Estimates for ideal, clean interfaces

| crystal | functional | remark | result |
|---|---|---|---|
| Pt2B(0001) (P63/mmc) covered by Ta2Ni(211) (I4/mcm) | ML-predicted r2SCAN+rVV10 | - | work of interfacial separation 4.88 J/m^2 |
| P63/mmc NbSe2(0001) on Pm-3m CsBr(110) | ML-predicted r2SCAN+rVV10 | this method failed a lab check: work of separation | work of interfacial separation 0.31 J/m^2 |
| Ta2C(01-11) (P-3m1) covered by NbB2(11-20) (P6/mmm) | ML-predicted r2SCAN+rVV10 | - | work of interfacial separation 4.14 J/m^2 |
| La(001) on SrMoO3(110) (cubic perovskite structure) | ML-predicted r2SCAN+rVV10 | this method has passed no lab check, and failed one on pairs that react | work of separation (WoS) 2.32 J/m^2 |
| P-421c Pd4Se(001) on Fm-3m LaTe(100) | ML-predicted r2SCAN+rVV10 | - | work of interfacial separation 2.63 J/m^2 |
| La2Zr2O7(110) (Fd-3m) covered by KCl(110) (Fm-3m) | ML-predicted r2SCAN+rVV10 | - | work of interfacial separation 0.42 J/m^2 |
| Fm-3m Cu(100) on I41md NbAs(101) | ML-predicted r2SCAN+rVV10 | - | work of interfacial separation 2.73 J/m^2 |
| LaGaO3(100) (Pnma) covered by Si(100) (Fd-3m) | ML-predicted r2SCAN+rVV10 | - | work of interfacial separation 2.35 J/m^2 |